Predictions of a model fitted to DFT for materials that may not exist.

an ML model of a dielectric-dependent hybrid+SOC gives the interface of BaxSr1−xZrO3 (x = 0.5) with bismuth scandate, (001) orientation, at the in-plane lattice constant of SrZr0.25Sn0.75O3 (remark: this method failed a lab check) a band offset CBM(BiScO3) − CBM(Ba0.5Sr0.5ZrO3) of -0.82 eV.